Lu12FeTa3O28 (C2) | ML-r2SCAN+U and HSE06 | ε(0): 19.5
MoBaP2O7 (P-1) | ML-r2SCAN+U and HSE06 | ε(0): 8.7
Be2Sr2As3 (P-1) | ML-r2SCAN and r2SCAN+rVV10 | ε(0): 14.9
TiCs2Sb2 (Cmcm) | ML-r2SCAN and r2SCAN+rVV10 | ε(0): 13.1